ML estimates for possibly hypothetical materials

Calculations on melt-quenched amorphous Te0.85Sb0.15 with ML-r2SCAN+rVV10 (remark: a learned potential made the glass) yield a Young's modulus of 20.1 GPa.
With ML-r²SCAN, we obtain for melt-quenched amorphous Sn0.81In0.14Te0.05O1.93 (remark: a learned potential made the glass) a total dielectric constant (electronic + ionic) of 15.0.
Calculations on the ordered Cd0.5Zn0.5F2 (110) surface (No. 88) (from the bulk band edges) with ML-HSE yield a valence band maximum below the vacuum level of 10.13 eV.
With ML-r2SCAN with hybrid band edges, we obtain for an yttrium pyrogermanate gate dielectric on indium phosphide (remark: a learned potential made the glass; this method failed a lab check) an electron injection barrier of 1.94 eV.
With ML-r2SCAN with HSE06 band edges, we obtain for O-site F in Sn(SeO3)2 (No. 14) (remark: further charges may be stable) an acceptor level (0/-) above E_v of 3.67 eV.
Calculations on monolayer Sb2Te3 on Nb(110) with ML-r2SCAN+rVV10 with HSE06 band edges (remark: this method failed a lab check) yield a Φ_Bn of -0.17 eV.
Calculations on Nb6CoNi (No. 200) with ML-r2SCAN, quasi-harmonic to first order yield a r²SCAN orientation-averaged coefficient of linear thermal expansion at room temperature of 6.9 ppm/K.
With ML-r²SCAN, we obtain for Ca3Ga3SbSi2O14 (P-1) (remark: without LO-TO splitting) a highest optical phonon frequency at Γ of 984 1/cm.
With ML-r²SCAN, we obtain for an isolated Y impurity in Al (No. 139) an enthalpy of solution from the pure element of -0.85 eV.
Calculations on ZnH28C27O7 (P2/c) with ML-r²SCAN yield an optical dielectric constant of 2.78.
With ML-r2SCAN+rVV10 with HSE06 band edges, we obtain for fcc copper (110)/rhombohedral KLaTe2 (0001), fit 3 (remark: this method failed a lab check) a Φ_Bn of 1.61 eV.
With ML-r2SCAN+rVV10, we obtain for melt-quenched amorphous Y0.87Nb0.13O1.63 (remark: a learned potential made the glass) a density of 5.16 g/cc.